Estimated by a model fitted to DFT

hexagonal Ru(0001)/rhombohedral BaSiF6(11-20) interface by surrogate r²SCAN+rVV10 (remark: this method failed a lab check: work of separation) -> ideal work of separation (W_sep) 0.4 J m-2
orthorhombic Cu3Ge(100)/orthorhombic NiGe(011) interface by surrogate r²SCAN+rVV10 -> ideal work of separation (W_sep) 2.1 J m-2
cubic HfN(100)/cubic ScAs(100) interface by surrogate r²SCAN+rVV10 -> ideal work of separation (W_sep) 1.6 J m-2
cubic PtP2(100)/orthorhombic In4Se3(010) interface by surrogate r²SCAN+rVV10 -> ideal work of separation (W_sep) 0.7 J m-2
tetragonal SnO2(100)/tetragonal Sr4P2O(001) interface by surrogate r²SCAN+rVV10 -> ideal work of separation (W_sep) 1.3 J m-2
B2 TbZn(110)/cubic Fe(100) interface by surrogate r²SCAN+rVV10 -> ideal work of separation (W_sep) 3.3 J m-2
P-3m1 ZrTe2(0001) on Fd-3m ScNi2(111) by surrogate r²SCAN+rVV10 -> ideal work of separation (W_sep) 1.6 J m-2
cubic C(110)/rhombohedral AlF3(11-20) interface by surrogate r²SCAN+rVV10 -> ideal work of separation (W_sep) 0.3 J m-2
R32 Ni3S2(01-12) on Pm-3m Ba3SnO(100) by surrogate r²SCAN+rVV10 -> ideal work of separation (W_sep) 2.1 J m-2
scheelite-type SrZnF4(101)/cubic CdSe(110) interface by surrogate r²SCAN+rVV10 -> ideal work of separation (W_sep) 0.8 J m-2
tetragonal Nb4O5(100)/tetragonal BaS3(001) interface by surrogate r²SCAN+rVV10 (remark: this method failed a lab check: work of separation) -> ideal work of separation (W_sep) 2.9 J m-2
hexagonal MnAs(10-10)/hexagonal Ta2GaC(0001) interface by surrogate r²SCAN+rVV10 -> ideal work of separation (W_sep) 3.2 J m-2